* CdIn6Cl8 (space group R-3): ML-r2SCAN+rVV10 effective hole mass along the crystallographic c axis 3.3 m_e
* Ba6Pd2Sn (space group Fmmm): ML-r2SCAN+rVV10 wavelength of the reflectance dip 476 nm
* Ca2GaSnAs (space group P2_1/m): ML-r2SCAN+rVV10 average phonon frequency ⟨ω⟩ 140 1/cm
* La5BiSe4 (space group C2/m): ML-r2SCAN+rVV10 estimated SOC-corrected band gap 0.00 eV